Surrogate-model predictions

With ML-estimated hybrid DFT (HSE06), we obtain for the Sc_In-Co_i associate in IGZO (P2/m) (alloy with ordered site occupancy) a binding energy (positive if they attract) (Sc_In(0) + Co_i(+2) → Sc_In–Co_i(+2)) of 0.15 eV.